ML-r2SCAN gives orthorhombic Sc$_{2}$Hf$_{2}$Al [#63] an average linear thermal expansivity at T = 300 K of 9.0 ppm/°C.
ML-r2SCAN gives Zn4Ta2O9 [P63/m] an average linear thermal expansivity at T = 300 K of 6.6 ppm/°C.
ML-r²SCAN+rVV10, quasi-harmonic to first order gives Bi2O(SO3)(SO4) [C2/c] a r²SCAN orientation-averaged coefficient of linear thermal expansion at 300 K of 17.1 ppm/°C.
ML-r²SCAN+U predicts that monoclinic W$_{2}$Si$_{2}$O$_{7}$ [#12] has an average linear thermal expansivity at T = 300 K of 2.1 ppm/°C.